Surrogate-model predictions

Compound, Symmetry, System, Theory, Remark, Result
4H-SiC, -, substitutional Br on the Si site paired with substitutional F on the C site (Br_Si–F_C), estimated hybrid DFT (HSE06), -, binding energy (positive if they attract) (Fermi level at the conduction band's bottom) 2.99 eV
bixbyite In2O3, Ia-3, substitutional Ga on the In site paired with Cr in an interstitial position (Ga_In–Cr_i), surrogate hybrid DFT (HSE06), shallow levels aren't counted, transition level above valence band (+2/+1) 2.2 eV